Surrogate-model predictions

crystal  method  remark  work of separation [J/m²]
IrO2 (101) deposited on SrMg2As2 (0001)  ML-predicted r²SCAN+rVV10  this method failed a lab check: work of separation  1.64
Zr5Al3C (10-10) deposited on RuB2 (110)  ML-predicted r²SCAN+rVV10  -  3.83